Learned estimates of DFT results for possibly hypothetical materials (not first-principles results):

When interstitial H in Ca2CuZn2P3 (P63/mmc) (in the growth that favours it most) is calculated with ML-r²SCAN with HSE06 band edges (remark: further charges may be stable), the formation energy with Fermi level in mid gap is 0.96 eV.

We ran ML-r²SCAN with HSE06 band edges on WIr on AlGaAs2(001) (remark: this method failed a lab check) and found that its electron barrier is 0.93 eV.

We ran ML-r²SCAN+rVV10 on a-Al0.33Si0.3Ta0.19Na0.18O1.66 (remark: a learned potential made the glass) and found that its Young's modulus is 75 GPa.

When Pr5Ti3Cu6O14 (Pm-3) is calculated with ML-r2SCAN meta-GGA (remark: 4f levels left out), the predicted band gap is 0.00 eV.

We ran ML-r2SCAN meta-GGA on the (101) surface of Li3VSe4 (I-42m) and found that its ionization energy is 5.57 eV.

We ran ML-r²SCAN, quasi-harmonic to first order on Al2VFe6Mo3 (Cmmm) and found that its mean linear thermal expansion at 300 K by r2SCAN is 8.8 10⁻⁶/K.

We ran ML-r²SCAN+rVV10 on SnSi2As3 (C2/m) and found that its hole mass is 0.45 m_e.

When C14H12N4 (P-1) is calculated with ML-r²SCAN+rVV10, the formation energy is 0.04 eV/atom.

When a-La9S8Sb27Se56 is calculated with ML-r²SCAN with HSE06's shift (remark: a learned potential made the glass; this method failed a lab check), the predicted Tauc gap is 1.48 eV.

We ran ML-DD-RSH-CAM on interstitial H in CaMoO4 (I41/a) (remark: further charges may be stable) and found that its transition level above valence band (+1/0) is 4.40 eV.

When the Li_Hg defect in MgHgCd2Se4 (I-42m) (defect formation energy minimized over growth conditions) is calculated with ML-r²SCAN+rVV10 with HSE06 band edges (remark: further charges may be stable), the formation energy with Fermi level in mid gap is 0.35 eV.

We ran ML-r²SCAN+rVV10 on HgZn3S4 (Pmn21) (evaluated at temperature T = 300 K) and found that its isotopically pure lattice thermal conductivity is 4.3 W/(m K).

We ran ML-r²SCAN with HSE06's shift on a-In0.91Ti0.09O1.545 (remark: a learned potential made the glass; this method failed a lab check) and found that its predicted Tauc gap is 2.34 eV.

We ran ML-r2SCAN meta-GGA on PtGaSi3 (C2/m) and found that its plasma frequency is 3.89 eV.

We ran ML-r2SCAN meta-GGA on the Cu_Mg–Mg_Cu double antisite in ThCuMg (P63/mmc) (charge: 0) and found that its energy to exchange two nearby atoms is 0.53 eV.

When the (0001) surface of RbSbTe2 (R-3m) is calculated with ML-r2SCAN meta-GGA, the ionization energy is 2.09 eV.

We ran ML-r2SCAN meta-GGA on Na4TeO5 (I4/m) (remark: without LO-TO splitting) and found that its highest zone-center phonon frequency is 664 cm-1.

When Cr3Si (Fm-3m) is calculated with ML-r2SCAN meta-GGA, the predicted band gap is 0.00 eV.

When the (1 0 0) surface of KHf2H2F11 (P-1) (from the bulk band edges) is calculated with ML-r2SCAN meta-GGA, the ionization energy is 10.11 eV.

We ran ML-r²SCAN+rVV10 with HSE06 band edges on a cubic LiZn(111)/orthorhombic Ca3SiO(110) Schottky contact (remark: this method failed a lab check) and found that its electron barrier is 0.73 eV.

We ran ML-r²SCAN+D3 on amorphous Si26Se49S25 (remark: a learned potential made the glass) and found that its formation energy is -0.38 eV/atom.

When Zr3TaRu4 (R-3m) is calculated with ML-r2SCAN meta-GGA, the formation energy is -0.62 eV/atom.

We ran ML-r2SCAN meta-GGA on a-Si0.47La0.32P0.21O1.945 (remark: a learned potential made the glass) and found that its static dielectric constant is 9.4.

We ran ML-r2SCAN meta-GGA on Ba2La2MgMn2Al (F-43m) and found that its predicted band gap is 0.00 eV.

We ran ML-r²SCAN on a learned potential's paths on migration of the Si vacancy in Ti8GeSi7 (P-1) (path: the easiest) and found that its migration barrier is 0.96 eV.

We ran ML-HSE06 hybrid DFT on garnet-type Ca3In2Si3O12 and found that its electronic permittivity is 3.10.

When a rhombohedral MoB2(10-14)/ε-ZnO2H2(001) Schottky contact is calculated with ML-r²SCAN+rVV10 with HSE06 band edges (remark: this method failed a lab check), the electron barrier is 1.31 eV.

We ran ML-r²SCAN with HSE06 band edges on Zn vacancy in MgZn2Te3 (Cc) (in the growth that favours it most) (remark: further charges may be stable) and found that its formation energy with Fermi level in mid gap is 0.69 eV.

When Au6ZnSb (P4/mmm) is calculated with ML-r2SCAN meta-GGA, the predicted band gap is 0.00 eV.

We ran ML-r2SCAN meta-GGA on Ba3La2Si6B3Sb7 (Cmm2) and found that its predicted band gap is 0.00 eV.

We ran ML-r2SCAN meta-GGA on the (1 1 6) surface of Zn2SiO4 (I-42m) and found that its ionization energy is 7.40 eV.

When Mg7Ca3F20 (Pmn21) (temperature: 300) is calculated with ML-r2SCAN meta-GGA, the mean lattice thermal conductivity with one isotope of each element at 300 K by the Boltzmann equation in r2SCAN is 3.5 W/(m K).